kozyrevskite (Cu₄O(AsO₄)₂), T = 300 K
functional: ML-DFT-r2SCAN
% of heat-carrying phonon scattering from 4ph processes: 23.3

La₄MnSi₃O₁₃ (P6₃), T = 300 K
functional: ML-r2SCAN+U
% of heat-carrying phonon scattering from 4ph processes: 8.8

CaIn2Bi2O7 (Cc), at 300 K
functional: ML-r2SCAN+rVV10
% of heat-carrying phonon scattering from 4ph processes: 11.5

MgB₂C₂ (Cmce), T = 300 K
functional: ML-DFT-r2SCAN
% of heat-carrying phonon scattering from 4ph processes: 5.9

MoO(PO₄) (Pnma), T = 300 K
functional: ML-r2SCAN+U
% of heat-carrying phonon scattering from 4ph processes: 15.0

perovskite GdRhO₃, T = 300 K
functional: ML-DFT-r2SCAN
% of heat-carrying phonon scattering from 4ph processes: 10.9

TmIn2O4Br (P4/mmm), at 300 K
functional: ML-DFT-r2SCAN
% of heat-carrying phonon scattering from 4ph processes: 9.9

InGa₂As₃ (Cc), T = 300 K
functional: ML-r2SCAN+rVV10
% of heat-carrying phonon scattering from 4ph processes: 10.2